{"compound": "VNdO₃", "space_group": "#2", "system": "neutral Vac_O, O-rich growth conditions", "method": "ML-r2SCAN+U", "energy of formation [eV]": 6.04}